{"formula": "PbBi2CsClO5", "sg": "P222_1, #17", "xc": "ML-r2SCAN+rVV10, averaged at 300 K", "average effective mass of holes [m0]": 1.87}